Machine-learning estimates, not calculations

We ran ML-r²SCAN+rVV10 on TmAu(100) [Pm-3m] covered by HoTe(100) [Fm-3m] and found that its work of separation is 1.7 J/m².
When Ca<sub>3</sub>VN<sub>3</sub>(001) [Cmcm] covered by Sn(100) [I4<sub>1</sub>/amd] is calculated with ML-r²SCAN+rVV10 (remark: this method failed a lab check: work of separation), the work of separation is 1.2 J/m².
We ran ML-r²SCAN+rVV10 on W(110) [Im-3m] covered by ScNi<sub>2</sub>(100) [Fd-3m] and found that its work of separation is 4.3 J/m².
We ran ML-r²SCAN+rVV10 on TbZn(110) [Pm-3m] covered by NdCd(100) [Pm-3m] and found that its work of separation is 2.2 J/m².
When P-31m Ta2N(10-10) on P63/mmc Re(0001) is calculated with ML-r²SCAN+rVV10, the work of separation is 4.8 J/m².
We ran ML-r²SCAN+rVV10 on Fm-3m TbN(100) on Fm-3m Rb2O(110) and found that its work of separation is 0.8 J/m².
We ran ML-r²SCAN+rVV10 on Cs<sub>2</sub>TeCl<sub>6</sub>(111) [Fm-3m] covered by Rb<sub>2</sub>SnCl<sub>6</sub>(111) [Fm-3m] and found that its work of separation is 0.3 J/m².
We ran ML-r²SCAN+rVV10 on I41md TaAs(103) on P6/mmm YSi2(11-20) and found that its work of separation is 1.6 J/m².
When MoSi<sub>2</sub>(101) [I4/mmm] covered by TiO(001) [C2/m] is calculated with ML-r²SCAN+rVV10, the work of separation is 2.3 J/m².
When the Ag(111)–Mo<sub>2</sub>C(111) interface is calculated with ML-r²SCAN+rVV10 (remark: this method has passed no lab check, and failed one on pairs that react), the work of separation is 2.3 J/m².
When SrHfO<sub>3</sub>(010) [Pnma] covered by VTc(100) [Pm-3m] is calculated with ML-r²SCAN+rVV10 (remark: this method failed a lab check: work of separation), the work of separation is 3.2 J/m².
When Cu<sub>3</sub>Al(001) [Pmmn] covered by TmAu(111) [Pm-3m] is calculated with ML-r²SCAN+rVV10, the work of separation is 2.7 J/m².